Estimated by a model fitted to DFT

formula; functional; remark; result
Pm-3m TiIr3(110) on Pnma Sb2Se3(101); estimated r2SCAN+rVV10; this method failed a lab check: work of separation; separation work 2.67 J/m²
ZrO2(100) [Pca21]/MgI2(0001) [P-3m1]; estimated r2SCAN+rVV10; -; separation work 0.28 J/m²
Pm-3m NbIr3(100) on Fm-3m LiH(100); estimated r2SCAN+rVV10; this method failed a lab check: work of separation; separation work 3.3 J/m²
V3B2(201) [P4/mbm]/Zr5Si3(10-10) [P63/mcm]; estimated r2SCAN+rVV10; -; separation work 4.58 J/m²
Ga(010) on a PtSi(111) substrate; estimated r2SCAN+rVV10; this method has passed no lab check, and failed one on pairs that react; ideal work of separation (W_sep) 2.18 J/m²
DyH2(111) [Fm-3m]/ScPd3(111) [Pm-3m]; estimated r2SCAN+rVV10; -; separation work 2.4 J/m²
Co2MnSi(211) [Fm-3m]/Ru(0001) [P63/mmc]; estimated r2SCAN+rVV10; -; separation work 4.59 J/m²
Ag2BaSnS4(001) [I222]/BaZnF4(010) [Cmc21]; estimated r2SCAN+rVV10; -; separation work 0.3 J/m²
Re(10-11) [P63/mmc]/Ag2BaS2(0001) [P-3m1]; estimated r2SCAN+rVV10; this method failed a lab check: work of separation; separation work 1.96 J/m²
Fd-3m NdMg2(111) on P6/mmm YGa2(0001); estimated r2SCAN+rVV10; -; separation work 2.31 J/m²
MgO(100) [Fm-3m]/Cu2HgSiSe4(110) [Pmn21]; estimated r2SCAN+rVV10; -; separation work 0.27 J/m²
Fm-3m Ag(111) on Pm-3m LaPb3(110); estimated r2SCAN+rVV10; -; separation work 1.45 J/m²